Estimates for ideal, clean interfaces

| Formula | Method | Remark | Result |
|---|---|---|---|
| P6/mmm TiB2(0001) on P6/mmm YSi2(11-20) | estimated r2SCAN+rVV10 | - | ideal work of separation (W_sep) 3.46 J/m² |
| Ba3SiO5(001) with a Fe(110) overlayer | estimated r2SCAN+rVV10 | this method failed a lab check: work of separation | ideal work of separation (W_sep) 1.27 J/m² |
| Ta5Si3(101) with a HfH2(101) overlayer | estimated r2SCAN+rVV10 | - | ideal work of separation (W_sep) 3.02 J/m² |
| LaCuOSe(101) with a MgAu(111) overlayer | estimated r2SCAN+rVV10 | this method failed a lab check: work of separation | ideal work of separation (W_sep) 1.09 J/m² |
| Ta5B6(010) with a VTc(110) overlayer | estimated r2SCAN+rVV10 | - | ideal work of separation (W_sep) 6.29 J/m² |
| BaI2(101) with a Ge4As2Te7(0001) overlayer | estimated r2SCAN+rVV10 | - | ideal work of separation (W_sep) 0.2 J/m² |
| TiS2(0001) with a TaB2(10-11) overlayer | estimated r2SCAN+rVV10 | this method failed a lab check: work of separation | ideal work of separation (W_sep) 0.9 J/m² |
| P-421c Pd4S(001) on Pnma Sr2Sn(100) | estimated r2SCAN+rVV10 | this method failed a lab check: work of separation | ideal work of separation (W_sep) 2.77 J/m² |
| ZnIn2Te4(001) with a FeRh(110) overlayer | estimated r2SCAN+rVV10 | this method failed a lab check: work of separation | ideal work of separation (W_sep) 1.69 J/m² |
| NdOBr(001) with a cubic CuI(100) overlayer | estimated r2SCAN+rVV10 | - | ideal work of separation (W_sep) 0.24 J/m² |
| interface between Au(111) and Sn-terminated CaSnO3(010) (orthorhombic perovskite structure) | estimated r2SCAN+rVV10 | this method failed a lab check: a work of adhesion's change between two substrates | separation work 1.12 J/m² |
| I4/mmm K2MgH4(001) on R-3 La4Ti3O12(0001) | estimated r2SCAN+rVV10 | - | ideal work of separation (W_sep) 0.56 J/m² |
| LaH2(110) with a Pd4Se(100) overlayer | estimated r2SCAN+rVV10 | - | ideal work of separation (W_sep) 3.09 J/m² |
| IrSi(101) with a Nb2AlC(0001) overlayer | estimated r2SCAN+rVV10 | - | ideal work of separation (W_sep) 4.76 J/m² |
| F-43m SiGe(110) on I4/mmm K2HgO2(001) | estimated r2SCAN+rVV10 | - | ideal work of separation (W_sep) 0.35 J/m² |
| C2/m TaTe2(20-1) on P6/mmm NbAu2(11-20) | estimated r2SCAN+rVV10 | - | ideal work of separation (W_sep) 1.4 J/m² |